Estimates, from a fitted model

For each compound: ML-estimated longitudinal sound velocity [km s⁻¹]; ML-estimated enthalpy of formation ΔH_f [eV/at.]
IrEu₄Sr₃ = 2.41, -0.23
MoBaSeH₂O₇ = 3.73, -1.8